ML-r2SCAN+rVV10 predicts that monoclinic Rb₄Ho₂VZn₂Se₉ (Cm) (evaluated at temperature T = 300 K) has a monoisotopic lattice thermal conductivity of 0.79 W/(m·K).
ML-DFT (r2SCAN) gives orthorhombic Fe₄CO₄ (Cmc2₁) (evaluated at temperature T = 300 K) a monoisotopic lattice thermal conductivity of 10.0 W/(m·K).